Crystal & Space group & Theory & Remark & Predicted band gap [eV] \\
\hline
rhombohedral GaNbF6 & R-3 & ML-HSE06 hybrid DFT & - & 4.19 \\
orthorhombic cesium tetrafluoroberyllate (Cs2BeF4) & Pnma & ML-HSE06 hybrid DFT & - & 9.22 \\
monoclinic C16H8F2B2O2 & P21/c & ML-HSE06 hybrid DFT & - & 2.72 \\
monoclinic NbWReS6 & P21/m & ML-HSE06 hybrid DFT & - & 1.03 \\
rhombohedral Sr3Ta3CuIr3O17 & R-3 & ML-HSE06 hybrid DFT & - & 0.50 \\
SmCrSc2O6 & Pmc21 & ML-PBE0 & 4f levels left out & 5.45 \\
MnSi3P5 & P213 & ML-DD-RSH-CAM with spin-orbit coupling & - & 0.87 \\
Be2NbAl4BiO12 & I222 & ML-GW (G0W0@r2SCAN) & - & 5.06 \\
orthorhombic ScTlS3 & Pnma & ML-HSE06 hybrid DFT & - & 1.79 \\
Li3Ca2AsN4 & C2/m & ML-DD-RSH-CAM & - & 4.07 \\
KPbF5 & Imma & ML-HSE06 hybrid DFT & - & 4.96 \\
triclinic TlRhSe3S2 & P1 & ML-HSE06 hybrid DFT & - & 1.23 \\
rhombohedral YAsSe4 & R-3 & ML-HSE06+D3 & - & 1.63 \\
monoclinic Na2NpPuS4 & P2/m & ML-HSE06 hybrid DFT & - & 1.38 \\
trigonal Ra3CaAs2N6 & P-3m1 & ML-HSE06 hybrid DFT & - & 1.64 \\
triclinic RbZnGaCu3AgSe5 & P-1 & ML-HSE06 hybrid DFT & - & 1.50 \\
tetragonal Ba2Li2Y2CuPdCl18 & I-4 & ML-HSE06 hybrid DFT & - & 1.93 \\
monoclinic K2SrCl2F2 & C2/m & ML-HSE06 hybrid DFT & - & 6.79 \\
monoclinic RaAl2Cl8 & P2/c & ML-HSE06 hybrid DFT & - & 6.80 \\
orthorhombic aluminium monoxide (AlO) & Imm2 & ML-DD-r2SCANH with spin-orbit coupling & - & 3.97 \\
monoclinic lanthanum sulfate (La2(SO4)3) & C2/c & ML-HSE06 hybrid DFT & - & 7.34 \\
orthorhombic CaNiZr2N4 & Cmcm & ML-HSE06 hybrid DFT & - & 0.07 \\
monoclinic FrScIn2Cl6 & P21 & ML-HSE06 hybrid DFT & - & 3.85 \\
triclinic Al4GaSn2Bi & P-1 & ML-HSE06 with spin-orbit coupling & - & 0.00 \\